Estimates from a network trained on simulations for possibly hypothetical materials.

Task: estimate the ML-HSE06 result for the triclinic Ta8Se7SO44 (102) surface (P-1) (from the bulk band edges).
Answer: ionization potential (IP) 9.73 eV

Q: What does ML-r2SCAN+rVV10 give for the (112) surface of AgGaGeS4 (I-4) (from the bulk band edges)?
A: The ionization potential (IP) is 6.68 eV.

Task: estimate the ML-r2SCAN result for the hexagonal AcInO3 (11-20) surface (P63cm) (from the bulk band edges).
Answer: ionization potential (IP) 5.52 eV

Task: estimate the ML-r2SCAN+U result for the rhombohedral Tl2Nb6MgCl18 (01-12) surface (R-3) (from the bulk band edges).
Answer: ionization potential (IP) 5.14 eV

Task: estimate the ML-r2SCAN result for the rhombohedral Sb3AsTe6 (11-20) surface (R3m) (from the bulk band edges).
Answer: ionization potential (IP) 4.74 eV

Task: estimate the ML-r2SCAN result for the tetragonal K2TlCd2F7 (312) surface (I4/mmm) (from the bulk band edges).
Answer: ionization potential (IP) 6.23 eV

Q: What does ML-r2SCAN+rVV10 give for the (100) surface of SbInS (C2/m) (from the bulk band edges)?
A: The ionization potential (IP) is 5.10 eV.

Task: estimate the ML-r2SCAN+rVV10 result for the (100) surface of SnNF (Pmn21) (from the bulk band edges).
Answer: ionization potential (IP) 7.77 eV

Task: estimate the ML-r2SCAN result for the triclinic NO2 (1-10) surface (P1) (from the bulk band edges).
Answer: ionization potential (IP) 7.37 eV

Task: estimate the ML-r2SCAN result for the (102) surface of BaNiC2 (P41) (from the bulk band edges).
Answer: ionization potential (IP) 2.73 eV

Q: What does ML-HSE06 give for the orthorhombic CsBaCo2GeF12 (311) surface (Ama2) (from the bulk band edges)?
A: The ionization potential (IP) is 8.33 eV.

Task: estimate the ML-r2SCAN result for the tetragonal Be10Si3O16 (101) surface (P-4) (from the bulk band edges).
Answer: ionization potential (IP) 8.19 eV

Task: estimate the ML-r2SCAN+U result for the trigonal BaSc2V3O10 (10-10) surface (P-31m) (from the bulk band edges).
Answer: ionization potential (IP) 4.67 eV

Task: estimate the ML-r2SCAN result for the orthorhombic Na3InO3 (100) surface (Pnma) (from the bulk band edges).
Answer: ionization potential (IP) 4.13 eV

Q: What does ML-HSE06 give for the monoclinic CaAlGeN3 (001) surface (P21) (from the bulk band edges)?
A: The ionization potential (IP) is 5.80 eV.

Task: estimate the ML-HSE06 result for the hexagonal LaAlO3 (10-10) surface (P63/mmc) (from the bulk band edges).
Answer: ionization potential (IP) 5.77 eV

Q: What does ML-r2SCAN+U give for the monoclinic KPu(PO4)2 (010) surface (C2/m) (from the bulk band edges)?
A: The ionization potential (IP) is 7.45 eV.

Q: What does ML-r2SCAN give for the hexagonal Nd3MnAlS7 (10-10) surface (P63) (from the bulk band edges) (remark: 4f levels left out)?
A: The ionization potential (IP) is 4.97 eV.

Q: What does ML-HSE06 give for the rhombohedral AlCl3 (01-12) surface (R-3c) (from the bulk band edges)?
A: The ionization potential (IP) is 9.52 eV.

Q: What does ML-r2SCAN+rVV10 give for the triclinic Sn2H3CAsO3Cl2 (001) surface (P-1) (from the bulk band edges)?
A: The ionization potential (IP) is 6.24 eV.

Task: estimate the ML-r2SCAN result for the monoclinic Mg4Nb2O9 (001) surface (P21/c) (from the bulk band edges).
Answer: ionization potential (IP) 6.83 eV

Task: estimate the ML-r2SCAN result for the orthorhombic CaLaGa3OS6 (021) surface (Cmm2) (from the bulk band edges).
Answer: ionization potential (IP) 6.41 eV

Q: What does ML-HSE06 give for the (102) surface of HoAsO4 (I41/amd) (from the bulk band edges) (remark: 4f levels left out)?
A: The ionization potential (IP) is 8.96 eV.

Q: What does ML-r2SCAN+rVV10 give for the orthorhombic Ga6Se5S7 (101) surface (Pnma) (from the bulk band edges)?
A: The ionization potential (IP) is 5.85 eV.

Q: What does ML-r2SCAN give for the (010) surface of TlCd2SbO6 (P21/c) (from the bulk band edges)?
A: The ionization potential (IP) is 7.04 eV.

Task: estimate the ML-r2SCAN result for the triclinic Ba3Mg3Zr2O10 (112) surface (P1) (from the bulk band edges).
Answer: ionization potential (IP) 5.27 eV

Q: What does ML-HSE06 give for the orthorhombic InS (100) surface (Pnnm) (from the bulk band edges)?
A: The ionization potential (IP) is 7.15 eV.

Task: estimate the ML-r2SCAN result for the triclinic Ca4Zr3P2PbO8 (1-10) surface (P-1) (from the bulk band edges).
Answer: ionization potential (IP) 3.47 eV

Task: estimate the ML-HSE06 result for the (001) surface of Ba3V2S8 (C2/c) (from the bulk band edges).
Answer: ionization potential (IP) 5.23 eV

Q: What does ML-r2SCAN+rVV10 give for the (130) surface of ZrSe3 (Cmcm) (from the bulk band edges)?
A: The ionization potential (IP) is 5.41 eV.

Q: What does ML-r2SCAN give for the (101) surface of Li7OsO6 (P1) (from the bulk band edges)?
A: The ionization potential (IP) is 3.48 eV.

Q: What does ML-r2SCAN+U give for the orthorhombic Ni2SnO4 (100) surface (Pnma) (from the bulk band edges)?
A: The ionization potential (IP) is 5.63 eV.